AgSb(PO4)2 (space group P-3)
functional: ML-r²SCAN
estimated energy gap: 2.73 eV

Na3SbS4 (space group P-42_1c), pair of Na_S and S_Na antisite defects, charge: 0
functional: ML-r²SCAN
close anti-site pair energy: 2.60 eV